the Tl(0001)/LaScO$_{3}$(001) interface was studied in ML-r²SCAN+rVV10 with HSE06 band edges, where its electron barrier equals 2.41 eV.

Within ML-r²SCAN with HSE06's shift, Al-Si-Hf-O glass (cation ratio Al:Si:Hf = 60:33:7) (remark: a learned potential made the glass; this method failed a lab check) is found to have an estimated Tauc gap of 6.17 eV.

an α2-Ti$_{3}$Al(10$\bar{1}$0)/tetragonal SrTiN$_{2}$(001) junction was studied in ML-r²SCAN+rVV10 (remark: this method failed a lab check), where its work of separation equals 2.03 J/m².

Within ML-r²SCAN+rVV10 with HSE06 band edges, tetragonal Sr$_{4}$P$_{2}$O(001)/Ca$_{3}$SiO$_{5}$(101) [P4/ncc] is found to have a valence offset (film less substrate) of 2.64 eV.

Within ML-r2SCAN, Ru and Y on each other's sites in RuCu$_{3}$YLa$_{3}$O$_{11}$ in #25 (charge: 0) is found to have an energy to exchange two nearby atoms of 2.40 eV.

Ga$_{4}$SnS$_{8}$ (gallium tin sulfide) in #160 was studied in ML-HSEsol, where its electronic permittivity equals 6.37.

Within ML-r²SCAN+rVV10, Al$_{15.1}$Si$_{13}$Mg$_{7.1}$Zr$_{6.7}$O$_{35.4}$N$_{22.6}$ glass (remark: a learned potential made the glass) is found to have a formation energy of -2.39 eV/atom.

a tetragonal TiAl$_{3}$(001)/orthorhombic IrGe(001) junction was studied in ML-r²SCAN+rVV10 (remark: this method failed a lab check), where its work of separation equals 3.54 J/m².

C and Ni on each other's sites in NiH$_{6}$C$_{4}$O$_{6}$ in #14 (charge: 0) was studied in ML-r2SCAN, where its energy to exchange two nearby atoms equals 4.45 eV.

Y$_{2}$CaPN$_{4}$F in #140 was studied in ML-HSE06, where its electronic permittivity equals 5.08.

Within ML-r²SCAN+rVV10, the (311) surface of Sc2CoRh in Fm-3m is found to have a surface energy of 2.21 J/m².

amorphous C87Lu7Ti6 oxynitride with 22% N was studied in ML-r²SCAN+rVV10 (remark: a learned potential made the glass), where its formation energy equals -1.86 eV/atom.

Within ML-r2SCAN, a dilute S solute in Pt (platinum) is found to have a heat of solution from its element of 1.76 eV.

Be$_{2}$KB$_{3}$O$_{7}$ in #15 was studied in ML-r²SCAN, quasi-harmonic to first order, where its mean linear thermal expansion at 300 K by r2SCAN equals 9.5 10⁻⁶/K.

Within ML-r²SCAN+rVV10 with HSE06 band edges, ML PdS$_{2}$ contacted by Os(0001) (remark: this method failed a lab check) is found to have an electron barrier of 0.80 eV.

a rhombohedral PdCoO$_{2}$(01$\bar{1}$2)/cubic BaSnO$_{3}$(110) junction was studied in ML-r²SCAN+rVV10 (remark: this method failed a lab check), where its work of separation equals 1.36 J/m².

Within ML-r2SCAN, Ti-Sr-Ge-Si-O glass (cation ratio Ti:Sr:Ge:Si = 56:24:12:8) (remark: a learned potential made the glass) is found to have a static dielectric constant of 17.0.

silver-tellurium-selenium glass (4 at.% Ag, 76 at.% Te and 20 at.% Se) was studied in ML-r²SCAN+rVV10 (remark: a learned potential made the glass), where its Young's modulus equals 20.3 GPa.

A (112)-oriented surface of CaLaSe$_{2}$ (calcium lanthanum selenide) in #123 was studied in ML-r2SCAN, where its work function equals 2.27 eV.

Within ML-r2SCAN, glassy cobalt-boron-carbon (73 at.% Co, 25 at.% B and 2 at.% C) (remark: a learned potential made the glass; the modulus is about 15% above a fully relaxed glass's) is found to have a Young's modulus of 192 GPa.

Within ML-r2SCAN, SrFeMnTiO6 in Pc is found to have a formation energy of -2.60 eV per atom.

Within ML-HSE06, the (100) face of RaY2CoO5 in Pnma (from the bulk band edges) is found to have an ionization potential of 4.48 eV.

AgY$_{2}$AlO$_{5}$ (silver yttrium aluminum oxide) in #187 was studied in ML-r2SCAN, where its electronic permittivity equals 4.07.

A (10$\bar{1}$2)-oriented surface of ScSrIO$_{6}$ in #163 (from the bulk band edges) was studied in ML-HSE06, where its ionization potential equals 8.31 eV.